Surrogate-model predictions for possibly hypothetical materials:

We ran ML-PBEsol on Sr2Mn2InSiSn2 [P4/mbm] and found that its resistivity at 300 K is 94 μΩ cm.
We ran ML-HSE06 on Al_Ge in cadmium germanium nitride [I-42d] (remark: further charges may be stable) and found that its transition level above valence band (0/-1) is 0.3 eV.
We ran ML-r2SCAN with HSE06 band edges on Au on Bi's site in BiAuO2 [R-3m] (in the growth that favours it most) (remark: further charges may be stable) and found that its formation energy with Fermi level in mid gap is 1.3 eV.
When F-43m NbFeSb(110) on P2/c ScTaO4(110) is calculated with ML-r2SCAN+rVV10 with HSE06 band edges, the valence offset (film less substrate) is 3.8 eV.